# Values estimated by a neural network for materials that may not exist (not simulated directly)

With ML-DFT-HSE06, we obtain for tetragonal Ba3CuH2S3 (space group P4/mmm) a predicted VBM–CBM gap of 0.5 eV.